{"compound": "Be₃Si/amorphous SiO₂ gate stack", "method": "ML-r2SCAN meta-GGA", "remark": "a learned potential made the glass; this method failed a lab check", "effective work function [eV]": 3.80}
{"compound": "triclinic ZnGa₃ON₃", "space_group": "P1", "system": "substitutional Ni on the Ga site", "method": "an ML model of the study of a defect (r²SCAN, against HSE06's band edges)", "remark": "further charges may be stable", "E_form (mid-gap Fermi level, growth conditions favoring the defect) [eV]": 3.48}
{"compound": "Li2ZrTe3H6O12", "space_group": "P21/c", "method": "ML-HSE06 hybrid DFT", "E_f [eV/atom]": -1.46}
{"compound": "tetragonal Sr₂Zn₃SeS₄", "space_group": "I4̄m2", "method": "ML-r2SCAN meta-GGA", "static dielectric constant ε0": 14.0}
{"compound": "crystalline Pt₃Ti/amorphous SiO₂ gate stack", "method": "ML-r2SCAN meta-GGA", "remark": "a learned potential made the glass; this method failed a lab check", "effective work function [eV]": 4.71}
{"compound": "monoclinic AgAsSe", "space_group": "P2₁", "method": "ML-r²SCAN+D4", "estimated bandgap [eV]": 0.20}
{"compound": "Si₂₀.₆Ti₁₆.₉O₃₇.₅N₂₅ glass", "method": "ML-r2SCAN meta-GGA", "remark": "a learned potential made the glass", "estimated energy gap including band tails [eV]": 1.91}
{"compound": "β-Al₀.₇₅In₀.₅Ga₀.₇₅O₃/β-Ga₁.₂₅Al₀.₇₅O₃ heterojunction (substrate: β-Al₁.₂₅In₀.₂₅Ga₀.₅O₃(001))", "method": "an ML model of a dielectric-dependent hybrid + spin-orbit coupling", "remark": "this method failed a lab check", "CBO (β-Al₀.₇₅Ga₁.₂₅O₃ relative to β-Al₀.₇₅In₀.₅Ga₀.₇₅O₃) [eV]": 0.66}
{"compound": "a-SiO₂/a-HfO₂ (oxide layer: 75% Pb + 25% Nd)", "method": "ML-r2SCAN meta-GGA", "remark": "a learned potential made the glass; this method failed a lab check; the HfO2 is largely crystalline", "Vth change [V]": -0.831}
{"compound": "PdS₂ monolayer in contact with VSe₂", "method": "ML-r²SCAN+rVV10", "work per unit area to rigidly separate the interface [J/m^2]": 0.30}
{"compound": "monoclinic Cu₂Br₃Cl", "space_group": "C2/m", "method": "ML-HSE06 hybrid DFT", "estimated bandgap [eV]": 1.83}
{"compound": "LiPrTe2", "space_group": "Fd-3m", "system": "(100) surface, from the bulk band edges", "method": "ML-r²SCAN+rVV10", "remark": "4f levels left out", "ionisation energy [eV]": 5.04}
{"compound": "bilayer SbAsO₃", "method": "ML-r²SCAN+rVV10", "remark": "this method failed a lab check", "separation energy per unit area [J/m^2]": 0.358}
{"compound": "rhombohedral SbGaS₂", "space_group": "R3̄m", "method": "ML-HSE06+D3", "estimated bandgap [eV]": 0.00}
{"compound": "BaGa2Se4", "space_group": "Cccm", "system": "Se vacancy, in the growth that favours it most", "method": "ML-r²SCAN+rVV10 with HSE06 band edges", "remark": "further charges may be stable", "formation energy for EF in the middle of the band gap [eV]": 1.87}
{"compound": "Ni2AlSi3", "space_group": "Pn-3m", "method": "ML-r2SCAN meta-GGA", "intraband plasma frequency [eV]": 5.47}
{"compound": "Zn0.1875Mg0.8125Se/Al0.1875Ga0.8125As0.5625Sb0.4375 on InP(001)", "method": "ML-HSE06 + spin-orbit coupling", "remark": "this method failed a lab check", "CBO (Al₀.₁₈₇₅Ga₀.₈₁₂₅As₀.₅₆₂₅Sb₀.₄₃₇₅ relative to Zn₀.₁₈₇₅Mg₀.₈₁₂₅Se) [eV]": -0.23}
{"compound": "CaZr/amorphous Al₂O₃ gate stack", "method": "ML-r2SCAN meta-GGA", "remark": "a learned potential made the glass; this method failed a lab check", "effective work function [eV]": 3.29}
{"compound": "triclinic MgSb₂F₁₂", "space_group": "P1̄", "system": "neutral F vacancy defect, F-rich", "method": "ML-r²SCAN+rVV10", "E_form [eV]": 4.25}
{"compound": "Al-Ca-O glass (cation ratio Al:Ca = 67:33)", "method": "ML-r²SCAN+rVV10", "remark": "a learned potential made the glass", "formation energy [eV/atom]": -3.28}
{"compound": "orthorhombic TiSi(001) covered by cubic ZnS(110), lattice match 2", "method": "ML-r²SCAN+rVV10", "remark": "this method failed a lab check", "work of separation per unit area [J/m^2]": 1.17}
{"compound": "MgSe/GaSb₀.₈₁₂₅As₀.₁₈₇₅ heterojunction (substrate: InP(001))", "method": "ML-HSE06 + spin-orbit coupling", "remark": "this method failed a lab check", "CBO (GaAs₀.₁₈₇₅Sb₀.₈₁₂₅ relative to MgSe) [eV]": -0.27}
{"compound": "bilayer TaRbP₂S₆", "method": "ML-r²SCAN+rVV10", "remark": "this method failed a lab check", "separation energy per unit area [J/m^2]": 0.227}
{"compound": "largely disordered PbSc/amorphous ZrO₂ gate stack, with 2 O/nm² at the interface", "method": "ML-r2SCAN meta-GGA", "remark": "a learned potential made the glass", "unrelaxed Wad [J/m^2]": 3.76}
{"compound": "rhombohedral MgSnF₆(011̄2) slab", "space_group": "R3̄", "system": "from the bulk band edges", "method": "ML-HSE06 hybrid DFT", "ionisation energy [eV]": 12.06}
{"compound": "Te-Ge-S glass (31 at.% Ge and 13 at.% S, balance Te)", "method": "ML-r2SCAN meta-GGA", "remark": "a learned potential made the glass", "DC dielectric constant": 22.2}
{"compound": "rhombohedral Th₂AuSi", "space_group": "R3m", "method": "ML-r²SCAN+rVV10", "estimated bandgap [eV]": 0.00}
{"compound": "trigonal AgNbBO₃N", "space_group": "P3", "system": "neutral N vacancy defect, N-rich", "method": "ML-r2SCAN meta-GGA", "E_form [eV]": 5.26}
{"compound": "rhombohedral Pd₅Cu₆(101̄0) slab", "space_group": "R32", "method": "ML-r2SCAN meta-GGA", "electron work function [eV]": 4.82}
{"compound": "orthorhombic Ca₂CuAl", "space_group": "Amm2", "method": "ML-r2SCAN meta-GGA", "elastic shear modulus [GPa]": 15.4}
{"compound": "monoclinic C₁₁H₁₈O₃S₂", "space_group": "C2", "method": "ML-r²SCAN+rVV10", "effective mass of holes [m_0]": 10.2}
{"compound": "tetragonal Ba₉In₈Ni₁₄Ge₇Au₂", "space_group": "I4/mmm", "method": "ML-r2SCAN meta-GGA", "bulk elastic modulus [GPa]": 48.0}